Estimates, from a fitted model

For each compound: ML-estimated index of refraction; ML-estimated highest Γ-point phonon frequency [meV]; ML-estimated static permittivity
Na2Mg2Cr3O12 is 1.90 121 7.1
Na5ScCl8 is 1.58 36.8 6.3
AuHS2 is 2.94 181 11.0
Cl3H4NNi is 1.74 278 5.3
Al0.67Ga0.33As is 3.06 46.4 11.1
Rb2FeH12S2O14 is 1.49 378 5.7
B0.3C0.7S2 is 1.94 202 3.95
Sr6Mg11F34 is 1.38 64.9 6.6
Pb0.7Cd0.3F2 (Fm-3m) is 1.72 46.9 23.3
HgC2Al2 is 3.06 85.6 19.8
Ni2Ag2B12O21 (No. 15) is 1.74 182 7.0
ZnS2O5 is 1.69 137 7.7
Zn3Fe2C3O12 is 1.96 168 11.7
Fe1.68Ni0.32SiO4 is 1.88 120 8.6
Rb2Mn2Se3O12 is 1.69 115 8.3
BaZrS2.55Se0.45 is 2.91 49.5 60
Ba2Zn2Sb2O is 3.47 44.2 20.6
CsFeAs2O7 is 1.82 120 9.8
Ag2MnCl4(H2O)2 is 1.75 235 7.8
Cr0.975Mn0.0135Cd0.0045Mg0.005Ca0.002CO3 is 1.99 186 7.9
NaLuP2H2O8 is 1.60 258 7.4
barium orthogermanate is 1.84 94.9 14.3
Cs3Bi2Cl8.9I0.1 is 1.87 36.1 11.3
Rb2ZnCl4(H2O)2 is 1.54 271 5.5
Sr2GaBrN2 (No. 166) is 2.13 91.5 10.5
Na2BeCl4 is 1.54 69.2 5.5
CHfNa2O5 is 1.66 190 10.5
GdICl6 is 1.86 44.4 5.5
NaAlH2GeO5 is 1.58 278 6.2
HgAl6Te10 is 2.84 46.2 11.0
Na6Zn2C4SO16 is 1.54 202 7.1